Approximate values: calculated results with some random noise added.

The short answer is that the approximate dielectric-dependent hybrid + spin-orbit coupling hole barrier from the first layer into the second for PbSnO3/BaZr0.5Sn0.5O3 on BaSnO3(001) is about 0.51 eV.
Going by approximate r²SCAN, the upper bound on the migration barrier (in all three dimensions) for diffusion of hafnium-site lanthanum via hafnium vacancies in polar orthorhombic HfO2 (Pca2_1, #29, net charge -5) (remark: The r2SCAN search in 96 sites also met a path whose top is at only about 2.7 eV) should be about 4.83 eV.
As for F on O's site next to a vacancy of Ti in anatase TiO2 (I41/amd), the lowest energy found relative to the nearest pair (charge -3, 4.24 Å apart) with approximate r²SCAN comes out at 0.81 eV.
Applied to the 2D heterostructure BiI3/BiClTe, approximate r2SCAN+rVV10 with HSE06 band edges gives the electron barrier from the lower sheet into the upper as 0.23 eV.
The entry for Ta migration by the vacancy mechanism in Nb (Im-3m, bcc, on Nb's site, paired with a vacancy of Nb) records the approximate r²SCAN activation energy of diffusion as 3.5 eV.
We consider the S_O-Fe_Ga complex in monoclinic Ga2O3 (remark: Fe_Ga–S_O(+4) may not be converged), for which the approximate HSE06 metastable transition level below conduction band (+4/+3) is 2.26 eV.
The entry for diffusion of phosphorus-site selenium via phosphorus vacancies in zinc blende InP (F-43m, #216, net charge 0) records the approximate r²SCAN top of the highest hop in which the guest moves as 1.40 eV.
In the approximate HSE06 description of the P_Si-Ge_Si complex in beta-Si3N4 (P6_3/m, #176) (remark: Ge_Si–P_Si(-3) has rearranged away from the named sites; some electrons of Ge_Si–P_Si(-3) may be the host's own), the metastable transition level above valence band (-2/-3) is about 4.65 eV.
The approximate r²SCAN value of the binding energy (positive if they attract) (N_O(-1) + N_O(-1) → N_O–N_O(-2)) for N on O's site next to N on O's site in HfO2 (Pca21) is about -0.39 eV.
The approximate r2SCAN+rVV10 with HSE06 band edges data give the conduction offset (film less substrate) for BaTe2(100) (I4/mcm) deposited on Cu2CdSnTe4(101) (I-42m) as about 0.34 eV.
With approximate HSE06, the migration barrier (in all three dimensions) for Cl migration by the vacancy mechanism in Sc2O3 (Ia-3, bixbyite, on O's site, paired with a vacancy of O, charge +1) (remark: At the lowest form or the saddle a carrier is only weakly bound, and spreads over much of the supercell) is 2.47 eV.
The short answer is that the approximate r²SCAN transition level above valence band (+1/0) for the N_O-F_O complex in cassiterite (SnO2) is about 1.1 eV.
